Estimates, from a fitted model

ML-estimated band gap [eV]:
In1.01Cu0.3Se2.7: 1.1
Ga1.6Cu0.2S2.8: 2.6
Ge0.5Sn0.5O [Pnma]: 1.8
tetragonal La0.9Ce0.1BrO [P4/nmm, no. 129]: 3.8
In0.2Ga1.8HgSe4: 1.9
SiSbS3: 1.9
Cu0.256Ag0.064Bi2Se3: 0.67
Cd0.05Ga0.95As0.95Te0.05: 1.3
YLi(CrSe3)2: 0.60
MnP2O7: 2.3
V2.115Li0.705Ga0.07O4: 0.67
K3GaTe3: 2.2
Eu0.9Dy0.1FeO3: 2.0
EuAsSe3: 1.1
CsAl5Cd4Te12: 2.2
Cs3Ta9(TeO8)4: 3.7